Estimates for ideal, clean interfaces

SrTl (111) on top of BaF2 (111) | ML-r2SCAN+rVV10 (remark: this method failed a lab check: work of separation) | work of separation (WoS) 0.5 J m⁻²
Bi (0001) on top of V3S (110) | ML-r2SCAN+rVV10 | work of separation (WoS) 1.2 J m⁻²
I4/mcm W5Si3(101) on R-3m LiPb(01-12) | ML-r2SCAN+rVV10 | work of separation (WoS) 1.8 J m⁻²
Pt (111) on top of TaP (101) | ML-r2SCAN+rVV10 | work of separation (WoS) 4.4 J m⁻²
MnGa (001) on top of PdCoO2 (0001) | ML-r2SCAN+rVV10 | work of separation (WoS) 5 J m⁻²
CoAl(110) on MgTiO3(10−14) (ilmenite structure) | ML-r2SCAN+rVV10 (remark: this method failed a lab check: a work of adhesion's change between two substrates) | interfacial cleavage energy 1.3 J m⁻²
body-centered cubic W (110) on top of PtS (101) | ML-r2SCAN+rVV10 (remark: this method failed a lab check: work of separation) | work of separation (WoS) 3.2 J m⁻²
HfC (110) (rock salt type)/Cu3Au (111) interface | ML-r2SCAN+rVV10 (remark: this method has passed no lab check, and failed one on pairs that react) | interfacial cleavage energy 3.6 J m⁻²
ThTe (110) on top of KF (100) | ML-r2SCAN+rVV10 (remark: this method failed a lab check: work of separation) | work of separation (WoS) 0.6 J m⁻²
Cu (111) on top of RbTmO2 (0001) | ML-r2SCAN+rVV10 (remark: this method failed a lab check: work of separation) | work of separation (WoS) 0.4 J m⁻²
Ni(111) on PbF2(111) (fluorite structure) | ML-r2SCAN+rVV10 (remark: this method failed a lab check: a work of adhesion's change between two substrates) | interfacial cleavage energy 0.8 J m⁻²
Si3N4 (10−10) (α-silicon nitride structure)/Ca (111) interface | ML-r2SCAN+rVV10 (remark: this method failed its lab check) | interfacial cleavage energy 2.8 J m⁻²
CoSn (10-10) on top of MnPd (001) | ML-r2SCAN+rVV10 | work of separation (WoS) 3.6 J m⁻²
YIr2 (111) on top of Yb (111) | ML-r2SCAN+rVV10 | work of separation (WoS) 2.8 J m⁻²
Ti (0001) on top of SrCaSi (100) | ML-r2SCAN+rVV10 (remark: this method failed a lab check: work of separation) | work of separation (WoS) 1.6 J m⁻²
NbP (001) on top of TaN (10-10) (P-6m2) | ML-r2SCAN+rVV10 | work of separation (WoS) 3.7 J m⁻²
CaMoO4 (001) (scheelite type)/CoAl (110) interface | ML-r2SCAN+rVV10 (remark: this method failed a lab check: a work of adhesion's change between two substrates) | interfacial cleavage energy 1.1 J m⁻²
ZnSe (110) on top of RhF3 (10-14) | ML-r2SCAN+rVV10 | work of separation (WoS) 1.5 J m⁻²
SmRh (111) on top of monoclinic MoO2 (010) | ML-r2SCAN+rVV10 | work of separation (WoS) 2.6 J m⁻²
YTaO4 (−111) (M′-fergusonite type)/In (101) interface | ML-r2SCAN+rVV10 (remark: this method failed a lab check: a work of adhesion's change between two substrates) | interfacial cleavage energy 0.5 J m⁻²
Pnnm InS(010) on Cmce P(010) | ML-r2SCAN+rVV10 | work of separation (WoS) 0.2 J m⁻²
ZrSi (001) on top of MoSe2 (0001) | ML-r2SCAN+rVV10 (remark: this method failed a lab check: work of separation) | work of separation (WoS) 0.7 J m⁻²
TiO2 (110) (P4_2/mnm) on top of NaI (110) | ML-r2SCAN+rVV10 | work of separation (WoS) 0.6 J m⁻²
ZrW2 (100) on top of Mo2N (001) | ML-r2SCAN+rVV10 | work of separation (WoS) 4 J m⁻²
P63/mmc Sr(0001) on I4/mcm Pt3Ge(101) | ML-r2SCAN+rVV10 | work of separation (WoS) 2.7 J m⁻²
Au (100) on top of AlInAs2 (100) [zincblende (110)] | ML-r2SCAN+rVV10 (remark: this method failed a lab check: work of separation) | work of separation (WoS) 1.6 J m⁻²
IrO2 (110) (rutile type)/Ta (110) interface | ML-r2SCAN+rVV10 (remark: this method has passed no lab check, and failed one on pairs that react) | interfacial cleavage energy 5 J m⁻²
CoPt (100) on top of NiB (010) | ML-r2SCAN+rVV10 | work of separation (WoS) 3.6 J m⁻²
Sr3SnO (100) on top of Sb2Te2Se (0001) | ML-r2SCAN+rVV10 (remark: this method failed a lab check: work of separation) | work of separation (WoS) 1.1 J m⁻²
Cu3Au (111) on top of Sn (110) | ML-r2SCAN+rVV10 | work of separation (WoS) 2 J m⁻²
TaGe2 (0001) on top of RuP2 (010) | ML-r2SCAN+rVV10 (remark: this method failed a lab check: work of separation) | work of separation (WoS) 2.5 J m⁻²
Ir (110) on top of LaGaO3 (110) | ML-r2SCAN+rVV10 (remark: this method failed a lab check: work of separation) | work of separation (WoS) 1.7 J m⁻²